Estimates, from a fitted model

# ML-estimated band gap [electron volts]; ML-estimated thermal conductivity [W/mK]; ML-estimated high-frequency permittivity; ML-estimated fusion temperature [kelvin]
BaGaInSe<sub>4</sub>, 2.7, 0.9, 5.5, 1297
BaPtBr<sub>4</sub>, 2.3, 0.66, 3.74, 838
DyI<sub>3</sub>O<sub>9</sub>, 4.2, 1.2, 4.11, 908
Ca<sub>0.94</sub>Sr<sub>0.06</sub>GaGeH (space group P3m1, #156), 0.9, 3.9, 13.2, 966
Ca3In2P4, 1.5, 2.6, 8.8, 1517
BaCaW<sub>2</sub>O<sub>8</sub>, 4.6, 2.7, 3.65, 1662
Ba2CdS5, 2.6, 1.1, 4.99, 1253
AgNiAsO<sub>4</sub>, 2.8, 2.3, 3.74, 1258